Estimates, from a fitted model

Columns: ML-estimated bulk modulus [GPa]; ML-estimated room-temperature thermal conductivity [W/(m K)]; ML-estimated characteristic Debye temperature [K]; ML-estimated volume per atom [Å³]; ML-estimated α_L [10⁻⁶/K]
Sm2MoC2: 133, 6.8, 351, 16.77, 8
molybdenum dihydride: 182, 41.2, 555, 7.04, 10
In2SiTe: 50.0, 3.83, 217, 30.6, 6.9
CdBW [#216]: 188, 29.9, 367, 13.52, 7.7
Bi7Mo3: 63, 2.85, 158, 25.5, 15
RbAg3(RhO3)2: 82, 1.28, 221, 14.87, 14
magnesium bromate: 21.3, 2.19, 279, 14.64, 38
Sc2Sn4N6C [#14]: 70, 4.36, 347, 15.61, 9
ZrAs2Se7: 20.6, 1.21, 181, 25.9, 17
F6InNa3: 41.8, 2.83, 356, 13.57, 27
CoO2Sr: 97, 3.43, 362, 14.47, 13
Eu2S3: 81, 1.92, 264, 22.3, 14
Mo2O7: 40.8, 5.9, 365, 13.27, 20
Ti0.38Ni1.62: 195, 24.7, 432, 11.60, 11
Sc2Si0.935O4.44F1.56Cl0.408: 123, 4.25, 564, 12.62, 6.3
LiInRh4O8: 174, 6.9, 384, 11.27, 8
NaEuFe4As4: 56, 2.22, 259, 17.85, 21
Nb2Tl: 142, 17.6, 272, 19.10, 9
MgAlH5: 39.7, 5.2, 640, 9.85, 11
Zn0.8Fe0.2Se: 60, 3.77, 259, 22.7, 9
CaNd2Al2O7: 171, 3.50, 598, 11.37, 9
ScN3 [#12]: 79, 10.0, 499, 11.82, 17
Ca9.5Y0.5As6O26H2: 82, 2.30, 436, 13.45, 11
Sb1.99Ni0.01S3 [#62]: 27.5, 1.21, 216, 24.3, 19
Nd2Ga2C [P63/mmc]: 85, 7.7, 318, 20.9, 11
Ta2O3: 181, 7.1, 395, 12.56, 5.8
InO2 [#136]: 183, 19.7, 441, 12.19, 6.6
Rb6Mn4Te5PH11: 17.4, 1.13, 169, 23.9, 26
Ba2CaCu2(EuO4)2: 108, 2.77, 361, 14.29, 12
Na8CeO6 [#148]: 57, 3.56, 456, 14.23, 22
CeNiIn5 [P4/mmm]: 74, 32.7, 228, 23.0, 17
Cs2.85Li0.15CeF6: 26.3, 0.80, 191, 23.4, 24